compound	space group	system	functional	remark	result
YPO4	P21/c	(010) surface, from the bulk band edges	ML-DFT (r2SCAN)	-	ionization potential 7.81 eV
Mg5InSn6	No. 71	-	ML-DFT (r2SCAN)	-	formation energy -0.03 eV per atom
Ca3Mg5B46C4	No. 74	-	ML-DFT (r2SCAN)	-	mean electron effective mass 0.56 electron masses
amorphous Zn54Se39Na7 oxide	-	-	ML-DFT (r2SCAN)	a learned potential made the glass	static dielectric constant 10.5
Ta5Ti4	No. 139	-	ML-r2SCAN+rVV10	-	predicted band gap 0.00 eV
Y3Al4Fe2Si3	No. 123	-	ML-r2SCAN+rVV10	-	bulk modulus 99 GPa
La4PdPt2	No. 12	-	ML-DFT (r2SCAN)	-	bulk modulus 51.0 GPa
zinc monoxide	No. 186	Al substituting for Zn (Al_Zn)	ML-r2SCAN with HSE06 band edges	further charges may be stable	transition level above valence band (+1/0) 2.45 eV